Surrogate-model predictions

Task: estimate the surrogate HSE06 result for Mg on Al's site next to Se on N's site in wurtzite AlN [P63mc] (remark: shallow levels aren't counted).
Answer: transition level above valence band (+3/+2) 0.48 eV

Task: estimate the ML-HSE06 result for substitutional In on the C site paired with Fe in an interstitial position in 3C-SiC [F4̄3m, no. 216] (remark: shallow levels aren't counted).
Answer: transition level above valence band (+3/+2) 0.15 eV

Task: estimate the surrogate HSE06 result for substitutional Mg on the B site paired with substitutional P on the B site in c-BN (remark: shallow levels aren't counted).
Answer: transition level above valence band (+1/-1) 4.88 eV

Q: What does estimated HSE06 give for substitutional Cl on the O site paired with Be in an interstitial position in monoclinic ZrO₂ [P2₁/c, no. 14] (remark: shallow levels aren't counted)?
A: The transition level above valence band (+1/0) is 4.7 eV.

Task: estimate the ML-HSE06 result for Mn in an interstitial position paired with N in an interstitial position in zinc-blende SiGe (atomically ordered alloy) (remark: shallow levels aren't counted).
Answer: transition level above valence band (+1/0) 0.49 eV

Q: What does ML-predicted HSE06 give for Ag at a substitutional site paired with N at a substitutional site in cubic diamond (C) (remark: shallow levels aren't counted)?
A: The transition level above valence band (+1/0) is 0.78 eV.

Q: What does ML-HSE06 give for substitutional Ge on the W site paired with substitutional Mo on the W site in 2H-WSe₂ (remark: shallow levels aren't counted)?
A: The transition level above valence band (-1/-2) is 0.8 eV.

Q: What does estimated HSE06 give for As on Ga's site next to Sn on Ga's site in zinc-blende GaAs [F-43m] (remark: shallow levels aren't counted)?
A: The transition level above valence band (+2/+1) is 0.49 eV.

Q: What does ML-HSE06 give for In on Hf's site next to Y on Hf's site in monoclinic HfO2 [P21/c] (remark: shallow levels aren't counted)?
A: The transition level above valence band (+1/0) is 0.28 eV.

Task: estimate the ML-predicted HSE06 result for substitutional Hf on the Sn site paired with interstitial O in rutile SnO₂ (remark: shallow levels aren't counted).
Answer: transition level above valence band (+1/0) 0.89 eV

Q: What does estimated HSE06 give for substitutional Se on the N site paired with a Ga vacancy in wurtzite GaN [P6₃mc, no. 186] (remark: shallow levels aren't counted)?
A: The transition level above valence band (+1/0) is 0.98 eV.

Q: What does surrogate HSE06 give for Nb on In's site next to interstitial Mn in bixbyite In2O3 [Ia-3] (remark: shallow levels aren't counted)?
A: The transition level above valence band (+4/+3) is 1.21 eV.

Q: What does surrogate HSE06 give for an In vacancy paired with Ni in an interstitial position in zinc-blende InP [F4̄3m, no. 216] (remark: shallow levels aren't counted)?
A: The transition level above valence band (-1/-2) is 1.19 eV.

Q: What does ML-predicted HSE06 give for substitutional Fe on the Zr site paired with a Si vacancy in zircon (ZrSiO₄) (remark: shallow levels aren't counted)?
A: The transition level above valence band (-4/-5) is 3.51 eV.

Q: What does ML-predicted HSE06 give for substitutional Sn on the La site paired with interstitial O in rhombohedral LaAlO₃ (remark: shallow levels aren't counted)?
A: The transition level above valence band (-1/-3) is 4.16 eV.

Task: estimate the ML-estimated HSE06 result for a Te vacancy paired with Cu in an interstitial position in zinc-blende ZnTe (remark: shallow levels aren't counted).
Answer: transition level above valence band (+1/-1) 1.93 eV

Task: estimate the ML-estimated HSE06 result for Be on Al's site next to Mg on Al's site in α-Al2O3 [R-3c] (remark: shallow levels aren't counted).
Answer: transition level above valence band (+2/+1) 0.12 eV

Task: estimate the surrogate HSE06 result for substitutional Ga on the As site paired with substitutional K on the Al site in zinc-blende AlAs [F4̄3m, no. 216] (remark: shallow levels aren't counted).
Answer: transition level above valence band (-1/-2) 1.32 eV

Task: estimate the ML-HSE06 result for C on S's site next to Lu on Mo's site in 2H-MoS2 [P63/mmc] (remark: shallow levels aren't counted).
Answer: transition level above valence band (0/-1) 0.32 eV

Q: What does ML-predicted HSE06 give for Ti on B's site next to Zr on B's site in cubic BAs [F-43m] (remark: shallow levels aren't counted)?
A: The transition level above valence band (+2/+1) is 0.67 eV.

Q: What does ML-HSE06 give for substitutional Ag on the Zr site paired with substitutional Al on the Hf site in monoclinic HfZrO₄ [Pc, no. 7] (atomically ordered alloy) (remark: shallow levels aren't counted)?
A: The transition level above valence band (0/-1) is 1.02 eV.

Q: What does estimated HSE06 give for B on Si's site next to interstitial Cu in α-quartz SiO2 [P3221] (remark: shallow levels aren't counted)?
A: The transition level above valence band (0/-2) is 6.86 eV.

Task: estimate the surrogate HSE06 result for substitutional P on the Si site paired with Mn in an interstitial position in orthorhombic Si₂N₂O [Cmc2₁, no. 36] (remark: shallow levels aren't counted).
Answer: transition level above valence band (-1/-2) 5.63 eV

Task: estimate the estimated HSE06 result for substitutional Na on the Zn site paired with substitutional Si on the Zn site in zinc-blende ZnS [F4̄3m, no. 216] (remark: shallow levels aren't counted).
Answer: transition level above valence band (+1/-1) 2.83 eV

Task: estimate the estimated HSE06 result for substitutional Fe on the Ga site paired with Na in an interstitial position in β-Ga₂O₃ (remark: shallow levels aren't counted).
Answer: transition level above valence band (+1/0) 3.17 eV

Task: estimate the ML-HSE06 result for an O vacancy paired with Li in an interstitial position in cubic Y₂O₃ [Ia3̄, no. 206] (remark: shallow levels aren't counted).
Answer: transition level above valence band (0/-1) 5.31 eV

Q: What does ML-estimated HSE06 give for Ga at a substitutional site paired with Se at a substitutional site in diamond cubic Si (remark: shallow levels aren't counted)?
A: The transition level above valence band (+1/0) is 0.97 eV.

Task: estimate the estimated HSE06 result for In on Zn's site next to interstitial Cu in wurtzite ZnO [P63mc] (remark: shallow levels aren't counted).
Answer: transition level above valence band (+2/0) 2.52 eV

Task: estimate the ML-HSE06 result for substitutional N on the O site paired with K in an interstitial position in bromellite (BeO) (remark: shallow levels aren't counted).
Answer: transition level above valence band (+2/+1) 0.49 eV

Task: estimate the surrogate HSE06 result for B at a substitutional site paired with Mn in an interstitial position in diamond-cubic Ge [Fd3̄m, no. 227] (remark: shallow levels aren't counted).
Answer: transition level above valence band (+1/0) 0.47 eV

Task: estimate the ML-HSE06 result for antisite Ge on the O sublattice paired with substitutional Lu on the Ge site in argutite (GeO₂) (remark: shallow levels aren't counted).
Answer: transition level above valence band (-2/-3) 3.63 eV

Q: What does ML-HSE06 give for substitutional Cd on the Ga site paired with substitutional K on the Ga site in zinc-blende GaP [F4̄3m, no. 216] (remark: shallow levels aren't counted)?
A: The transition level above valence band (0/-1) is 0.25 eV.